Calculated results with some random noise added

{"formula": "BN", "sg": "F-43m, no. 216", "case": "sodium diffusing interstitially, zinc-blende, 1+ charge state", "xc": "approximate HSE06 hybrid DFT", "migration barrier (in all three dimensions) [eV]": 1.38}
{"formula": "wurtzite GaN", "sg": "P63mc", "case": "Ca on Ga's site next to interstitial Li", "xc": "approximate HSE06 hybrid DFT", "binding energy (positive if they attract) (Ca_Ga(-1) + Li_i(+1) → Ca_Ga–Li_i(0)) [eV]": 0.4}
{"formula": "bixbyite In2O3", "sg": "Ia-3", "case": "Zn on In's site next to a vacancy of In", "xc": "approximate HSE06 hybrid DFT", "remark": "Zn_In–v_In(-4) may not be converged", "binding energy (positive if they attract) (Zn_In(-1) + v_In(-3) → Zn_In–v_In(-4)) [eV]": -0.23}
{"formula": "Si", "case": "fluorine–arsenic complex (F_i–As_Si)", "xc": "approximate HSE06 hybrid DFT", "binding energy (positive if they attract) (As_Si(+1) + F_i(+1) → As_Si–F_i(+2)) [eV]": -0.27}